According to ML-r2SCAN+rVV10, GaMgSb₂S₃ClO₂ (P-3m1) has an effective mass of holes of 1.27 m0.